Machine-learning estimates, not calculations

Compound; Method; Remark; Result
Fm-3m Ag(111) on Immm CsS(011); surrogate r²SCAN+rVV10; this method failed a lab check: work of separation; interface separation energy 0.36 J/m^2
tetragonal MnPd(001) on tetragonal ZrO2(100); surrogate r²SCAN+rVV10; this method failed a lab check: work of separation; interface separation energy 1.63 J/m^2
cubic K2S(110) on cubic NbRuSb(110); surrogate r²SCAN+rVV10; -; interface separation energy 1.02 J/m^2
Sc(0001) coating on Ti-terminated Ti2SnC(0001) (211 MAX structure); surrogate r²SCAN+rVV10; this method has passed no lab check, and failed one on pairs that react; work of interfacial separation per unit area 3.38 J/m^2